Machine-learning estimates for known or invented materials (not simulated directly).

Al2 Cu1 Li5 (R3m) / ML-r2SCAN meta-GGA / electronic density of states at the Fermi level N(EF): 0.296 per eV per atom
Au6 Ga2 Mn2 Sr1 (C2/m) / ML-r2SCAN meta-GGA / electronic density of states at the Fermi level N(EF): 0.339 per eV per atom
Ag3 Sr2 (Immm) / ML-r2SCAN meta-GGA / electronic density of states at the Fermi level N(EF): 0.460 per eV per atom
Co1 Se1 Y2 (P21/m) / ML-r2SCAN meta-GGA / electronic density of states at the Fermi level N(EF): 0.379 per eV per atom